At the ML-r²SCAN level, tetragonal SrScAu (P4/nmm) shows a highest plasma frequency ω_p in any direction of 3.21 eV.